Estimated by a model fitted to DFT

## Pd(111) on top of TaB(111)
ML-estimated r2SCAN+rVV10 results
remark: this method has passed no lab check, and failed one on pairs that react
work of separation: 4.5 J/m²

## Pd(001) on top of rutile-type GeO<sub>2</sub>(110)
ML-estimated r2SCAN+rVV10 results
remark: this method failed a lab check: a work of adhesion's change between two substrates
work of separation: 1.2 J/m²

## Fm-3m Rh2P(111) on F-43m GaP(110)
ML-estimated r2SCAN+rVV10 results
remark: this method failed a lab check: work of separation
work of separation: 1.6 J/m²

## La<sub>2</sub>O<sub>2</sub>S(0001) covered by Ti<sub>5</sub>Se<sub>4</sub>(100)
ML-estimated r2SCAN+rVV10 results
remark: this method failed a lab check: work of separation
work of separation: 0.7 J/m²

## BaMgF<sub>4</sub>(010) covered by LaScO<sub>3</sub>(100)
ML-estimated r2SCAN+rVV10 results
work of separation: 1.1 J/m²

## I41/amd Sn(110) on F-43m SiC(110)
ML-estimated r2SCAN+rVV10 results
remark: this method failed a lab check: work of separation
work of separation: 2.1 J/m²

## CaF<sub>2</sub>(111) covered by cubic GaN(110)
ML-estimated r2SCAN+rVV10 results
work of separation: 1 J/m²

## Ta<sub>2</sub>B(101) covered by NbSe<sub>2</sub>(0001)
ML-estimated r2SCAN+rVV10 results
work of separation: 2.6 J/m²

## SiO<sub>2</sub>(101) (I-42d) covered by NbIr(101)
ML-estimated r2SCAN+rVV10 results
remark: this method failed a lab check: work of separation
work of separation: 2.8 J/m²

## Cu<sub>15</sub>Si<sub>4</sub>(110) covered by NbTe<sub>4</sub>(110)
ML-estimated r2SCAN+rVV10 results
work of separation: 1.4 J/m²

## BaNbO<sub>3</sub>(111) covered by HfRu(111)
ML-estimated r2SCAN+rVV10 results
work of separation: 3.2 J/m²

## Sb(0001) on top of BaO(110)
ML-estimated r2SCAN+rVV10 results
remark: this method failed a lab check: a work of adhesion's change between two substrates
work of separation: 0.7 J/m²

## Cr(110) on top of corundum-type Ga<sub>2</sub>O<sub>3</sub>(11−20)
ML-estimated r2SCAN+rVV10 results
remark: this method failed a lab check: a work of adhesion's change between two substrates
work of separation: 2.8 J/m²

## LuNbO<sub>4</sub>(110) covered by V<sub>3</sub>S(110)
ML-estimated r2SCAN+rVV10 results
remark: this method failed a lab check: work of separation
work of separation: 1.5 J/m²

## AlInAs<sub>2</sub>(100) [zincblende (110)] covered by TbAs(100)
ML-estimated r2SCAN+rVV10 results
remark: this method failed a lab check: work of separation
work of separation: 0.9 J/m²

## SnS(100) covered by CuS(0001)
ML-estimated r2SCAN+rVV10 results
remark: this method failed a lab check: work of separation
work of separation: 0.8 J/m²